Surrogate-model predictions

According to ML-estimated DFT (r2SCAN), diffusion of As-site F via As vacancies in InGaAs2 in P-4m2, no. 115 (ordered zinc-blende, q=+3) has a migration barrier of 2.25 eV.

At the ML-predicted hybrid DFT (HSE06) level, P(i) diffusion in HZO in Pc, no. 7 (ordered ferroelectric, q=+1) shows a migration barrier of 1.11 eV.